Estimates from a network trained on simulations for real and hypothetical materials (not calculations).

With ML-r²SCAN+rVV10, we obtain for C4H9NO4S [P1] a predicted VBM–CBM gap of 5.58 eV.
With ML-r2SCAN, we obtain for Mg3Fe3Rh8Ga2 [Pm-3m] a shear elastic modulus of 93 GPa.
With ML-r²SCAN with HSE06 band edges, we obtain for the interface between TiPt8 and Ge(110) (remark: this method failed a lab check) an n-SBH of 0.63 eV.
With ML-r2SCAN, we obtain for an Ag3Al/amorphous Al2O3 stack, with 7 interfacial O atoms per nm² (remark: a learned potential made the glass) a rigid work of separation of 3.64 J m-2.
Calculations on the Mg_Y–Y_Mg double antisite in MgScY2P4 [Imma] (charge: 0) with ML-r2SCAN yield a ΔE for site exchange of a nearby atom pair of 0.52 eV.
With ML-r2SCAN, we obtain for amorphous Si52Y37Al11 oxide (remark: a learned potential made the glass) a formation energy per atom of -3.27 eV atom⁻¹.
With ML-HSE06 + spin-orbit coupling, we obtain for InGaAs (75% In)/InGaP (87.5% In) on a (110) GaP0.375Sb0.625 substrate (remark: this method failed a lab check) a conduction band offset (In0.875Ga0.125P relative to In0.75Ga0.25As) of 0.34 eV.
Calculations on LiAl2NbS6 [R3] with ML-r2SCAN yield a shear elastic modulus of 33.8 GPa.
Calculations on a-Ge–Si–Se–S (38 at.% Ge, 25 at.% Si, 15 at.% Se and 22 at.% S) with ML-r²SCAN+D3 (remark: a learned potential made the glass) yield a formation energy per atom of -0.14 eV atom⁻¹.
With ML-r2SCAN, we obtain for Dy3CuSiS7 [P2_1] a static dielectric constant κ of 14.7.
Calculations on the 1L-PtS2/Sc(0001) interface with ML-r²SCAN+rVV10 with HSE06 band edges (remark: this method failed a lab check) yield an n-SBH of 1.75 eV.
Calculations on the (100) surface of LaFeGa4 [Pmma] with ML-r2SCAN yield a work function of 3.99 eV.
With ML-r2SCAN, we obtain for a-In–Ge–Te–S (9 at.% In, 8 at.% Ge, 8 at.% Te and 75 at.% S) (remark: a learned potential made the glass) a total dielectric constant (electronic + ionic) of 9.6.
With ML-r2SCAN, we obtain for neutral V(O) in Ge(OH)Br [P-1] (under oxygen-rich conditions) a formation energy of 3.47 eV.
Calculations on Ce(001) on Ta-ended TaN(10−11) (tungsten carbide structure) with ML-r²SCAN+rVV10 (remark: this method failed a lab check) yield an ideal work of separation of 3.24 J m-2.
With ML-r²SCAN+rVV10 with HSE06 band edges, we obtain for Fm-3m Ir(111) on P-3m1 Li2CeN2(0001) (remark: this method failed a lab check) an n-SBH of 1.65 eV.